Approximate values: calculated results with some random noise added.

We report the approximate PBE0 transition level (0/3−) above Ev for P on Si's site next to a vacancy of Si in ZrSiO4 (I41/amd) (remark: P_Si–v_Si can rearrange into a lower defect) as 2.81 eV.
Based on approximate HSE06 hybrid DFT, the 3D migration barrier for diffusion of interstitial hafnium in carbon (Fd-3m, diamond-cubic, charge state +1, unpaired electrons: 1) (remark: In r2SCAN a form with the displaced host atom further from the guest, or the host further rearranged, lies up to 1.2 eV below the lowest compact form) is estimated at about 2.50 eV.
As for the In0.5Al0.5As/In0.5Ga0.5As(001) heterostructure with an interfacial As atom replaced by S (0.72×10¹⁴ per cm²), the segregation energy from bulk In0.5Ga0.5As with approximate r2SCAN meta-GGA comes out at 0.01 eV.
The approximate r²SCAN+rVV10 functional places the Wad (unrelaxed) for the aluminum(100)/arsenene monolayer junction at about 0.83 J/m^2.
With exchange and correlation described by approximate r²SCAN+rVV10 with HSE06 band edges, the conduction-band offset (film minus the substrate) for Fm-3m SrCl2(110) on C2/c PrNbO4(110) (remark: 4f levels left out) is about 1.00 eV.
System: a titanium vacancy next to niobium at the titanium position (VTi–NbTi) in anatase titania (I41/amd) (remark: the host may rearrange around Nb_Ti–v_Ti(0); the host may rearrange around v_Ti(0)); functional: approximate HSE06 hybrid DFT; binding energy for neutral pair from neutral constituents (positive if bound): 1.73 eV.
For Bi in place of As at the interface of AlAs on GaAs(001) (1.56×10¹⁴ per cm²), we find the approximate r2SCAN meta-GGA segregation energy from bulk GaAs to be 0.0 eV.
Applied to diffusion of interstitial sodium in magnesia (Fm-3m, rock-salt, charge state +1), approximate HSE06 hybrid DFT gives the 3D migration barrier as 0.2 eV.
The approximate HSE06 + spin-orbit coupling data give the conduction-band offset (second layer minus the first layer) for Si0.90625Sn0.09375/Si0.5Ge0.5 on Si0.25Ge0.75(001) as 0.14 eV.
If you need the segregation energy from bulk In0.5Ga0.5As for N in place of As at the interface of In0.5Al0.5As on In0.5Ga0.5As(001) (1.44×10¹⁴ per cm²), approximate HSE06 hybrid DFT gives -0.6 eV.
The value we adopt for the approximate HSE06 hybrid DFT segregation energy from bulk In0.5Ga0.5P of substitutional Sn on the Al, Ga or In site at the In0.5Al0.5P/In0.5Ga0.5P(001) heterointerface (1.55×10¹⁴ per cm²) is 0.0 eV.
Checked the approximate r²SCAN (VASP, relaxed) electron barrier height shift for sample 1 of silicon contacted by amorphous Co0.50Si0.50 with the Si atom at site 1 of plane 2 (adjacent to 1 Co and 4 Si) replaced by Se and got 0.0 eV.
The entry for scandium at the zirconium position next to carbon at the oxygen position (ScZr–CO) in baddeleyite (zirconium oxide) (remark: C_O–Sc_Zr(+3) has rearranged away from the named sites) records the approximate HSE06 hybrid DFT metastable transition level (4+/3+) above Ev as about 1.51 eV.
If approximate HSE06 hybrid DFT is used for zirconium at the aluminum position next to scandium at the aluminum position (ZrAl–ScAl) in wurtzite aluminum nitride, the resulting binding energy for neutral pair from neutral constituents (positive if bound) is 0.1 eV.
